Surrogate-model predictions for possibly hypothetical materials:

Task: estimate the ML-r²SCAN+rVV10 with HSE06 band edges result for the Pt(110) (Fm-3m)/Cu2HgGeS4(110) (I-42m) interface (remark: this method failed a lab check).
Answer: EF − Ev at the interface 0.72 eV

Task: estimate the ML-r²SCAN+rVV10 with HSE06 band edges result for the Na(110) (Im-3m)/BaF2(110) (Fm-3m) interface (remark: this method failed a lab check).
Answer: EF − Ev at the interface 7.25 eV